According to ML-DFT (r2SCAN), the neutral V(Ni) defect in Pd₂Ni₉Zn (P4/mmm, No. 123) (Ni-rich) has a defect formation enthalpy ΔHf of 1.12 eV.
According to ML-DFT (r2SCAN), Ba₇Hf₇ZrCdB₁₆O₄₈(100) surface (P1̄, No. 2) has an E_vac − E_VBM of 6.09 eV.
According to ML-r²SCAN+U, SnBrF (P4/nmm, No. 129) has a formation energy of -1.63 eV per atom.
According to ML-r²SCAN+rVV10, Y₃BiSb₆As₂S₁₈ (Cm, No. 8) has a predicted electronic band gap of 1.39 eV.
At the ML model of an optimally tuned hybrid with spin-orbit coupling level, Ag₂CuSiO₄ (Pc, No. 7) shows a predicted electronic band gap of 2.72 eV.
According to ML-hybrid DFT (HSE06), amorphous Sr66Si24Y5Al5 oxide (remark: a learned potential made the glass) has a predicted band gap (tail states included) of 4.63 eV.
According to ML-r²SCAN+rVV10 with HSE06 band edges, the CoSi₂(111)/ML WS₂ contact (remark: this method failed a lab check) has an n-type Schottky barrier of 1.32 eV.
At the ML-DFT (r2SCAN) level, amorphous Cu₇₂Si₂₁Nb₇ alloy (remark: a learned potential made the glass) shows a material density of 7.78 g/cm3.
According to ML-r²SCAN+rVV10, the NaTaCl₆ bilayer (remark: this method failed a lab check) has a separation energy per unit area of 0.217 J/m^2.
At the ML-r²SCAN+rVV10 level, Ag₂CaGeTe₃Se(010) surface (Cm, No. 8) (from the bulk band edges) shows an E_vac − E_VBM of 5.32 eV.
According to ML-DFT (r2SCAN), Sc2CO (Fd-3m) has a formation energy of -2.14 eV per atom.
At the ML-r²SCAN+rVV10 level, amorphous Al74Mg26 oxide (remark: a learned potential made the glass) shows an elastic modulus of 143 GPa.
According to ML-r²SCAN+U, Ag2Ti3O5 (C2/m) has a modulus of rigidity (G) of 53 GPa.
At the ML-DFT (r2SCAN) level, the (11-23) surface of Sr3Ga2O6 (R-3) shows an E_vac − E_VBM of 4.57 eV.
According to ML-r²SCAN with HSE06's shift, amorphous Si52Te48 (remark: a learned potential made the glass; this method failed a lab check) has a predicted Tauc bandgap Eg of 1.12 eV.
According to an ML model of a dielectric-dependent hybrid + spin-orbit coupling, BiScO3/BaZrO3 on PbHfO3(001) (remark: this method failed a lab check) has a conduction band offset Ec(BaZrO₃) − Ec(BiScO₃) of 0.92 eV.
According to ML-r²SCAN+rVV10, amorphous Zr58Ti26Si16 oxide (remark: a learned potential made the glass) has a material density of 4.59 g/cm3.
According to an ML model of a learned potential, a-Te₈₇As₁₃ has a mass density ρm of 5.77 g/cm3.
According to ML-DFT (r2SCAN), a neutral C vacancy in Ge4CN3 (P2/c) (C-rich) has a defect formation enthalpy ΔHf of 0.74 eV.
According to ML-r²SCAN+rVV10, RbIn₉As₈Te₂ (P4₂/mmc, No. 131) has a formation energy of -0.41 eV per atom.
At the ML-r²SCAN with hybrid band edges level, the amorphous Y₀.₆Si₀.₄O₁.₇/4H-SiC heterojunction (remark: a learned potential made the glass; this method failed a lab check) shows a ΔEc (barrier for electrons) of 1.31 eV.
According to ML-r²SCAN+rVV10 with HSE06 band edges, a BaZnO₂(101̄0)/Sr₃P₂O₈(011̄2) stack has a valence band offset Ev(BaZnO₂) − Ev(Sr₃P₂O₈) of 1.31 eV.
According to ML-DFT (r2SCAN), Mg₅ZrVClO₉ (R3̄, No. 148) has an optical dielectric constant calculated with r2SCAN of 3.81.
According to ML-hybrid DFT (HSE06), Cs₂WBr₄F₂(001) surface (C2/m, No. 12) (from the bulk band edges) has an E_vac − E_VBM of 5.76 eV.